At the ML-r2SCAN with HSE06's shift level, amorphous Nb40Y37Ta23 oxide (remark: a learned potential made the glass; this method failed a lab check) shows a predicted Tauc gap of 4.48 eV. At the ML-r2SCAN meta-GGA level, Mg3Ti4N7 (C2/m) shows an energy of formation of -1.62 eV/atom. According to ML-r2SCAN+rVV10, FeInIrS5 (Cc) (remark: without LO-TO splitting) has a top optical phonon of 419 cm-1. According to ML-r2SCAN meta-GGA, the (011) facet of Fe2MnGa (Cmcm) has a work function of 4.20 eV. At the ML-r2SCAN, quasi-harmonic to first order level, V2SeC (P63/mmc) shows a mean linear thermal expansion at 300 K by r2SCAN of 9.0 10⁻⁶/K. At the ML-r2SCAN+rVV10 with HSE06 band edges level, a Cs-on-Ge antisite in CsBiGeS4 (P2_1/c) (at the chemical potential limit most favorable to the defect) (remark: further charges may be stable) shows a formation energy with Fermi level in mid gap of 2.72 eV. According to an ML model of a dielectric-dependent hybrid + spin-orbit coupling, the β-Al0.75In0.5Ga0.75O3/β-AlIn0.5Ga0.5O3 interface on β-Al0.5In0.5GaO3(−201) (remark: this method failed a lab check) has an electron barrier from the first layer into the second of 0.08 eV. According to ML-PBE0, Ba17Ca9GeO27 (P3m1) has an energy of formation of -2.62 eV/atom. According to ML-r2SCAN+rVV10 with HSE06 band edges, the Yb3Si5(10-10) (P-62m)/B6P(0001) (R-3m) interface (remark: this method failed a lab check) has an electron barrier of 1.19 eV. According to ML-HSE06 hybrid DFT, a Mg substitutional on Ga in GaAs (P6_3mc) (remark: further charges may be stable) has a transition level above valence band (0/-1) of 0.03 eV. At the ML-HSE06 hybrid DFT level, the (001) surface of Li6(PO4)2·H2O (C2/c) (from the bulk band edges) shows an ionization energy of 7.66 eV. According to ML-GW (G0W0@r2SCAN), Cs2BeGeO4 (F-43m) has a predicted band gap of 6.64 eV. According to ML-r2SCAN with HSE06 band edges, a vacant Ag site in Ag2HgBe3Ga2S8 (P1) (at the chemical potential limit most favorable to the defect) (remark: further charges may be stable) has a formation energy with Fermi level in mid gap of -0.05 eV. At the ML-r2SCAN+U level, Zn2Fe2O5 (C2/m) shows an energy of formation of -1.61 eV/atom. At the ML-r2SCAN+rVV10 level, the InSeI bilayer (remark: this method failed a lab check) shows a work of separation of 0.205 J/m². According to ML-r2SCAN meta-GGA, BaSeO3 (P2_1/c) has a static permittivity of 9.8.